Estimated by a model fitted to DFT

When Nd(0001)/InTe(110) is calculated with ML-predicted r2SCAN+rVV10, the work of separation is 1.85 J/m². When AlB2-type YSi2(10-10)/CuBSe2(110) is calculated with ML-predicted r2SCAN+rVV10 (remark: this method failed a lab check: work of separation), the work of separation is 0.54 J/m². We ran ML-predicted r2SCAN+rVV10 on ThRh3(100)/MnPt(001) and found that its work of separation is 5.98 J/m². When ZrB12(111)/Cu3Au(111) is calculated with ML-predicted r2SCAN+rVV10, the work of separation is 3.85 J/m².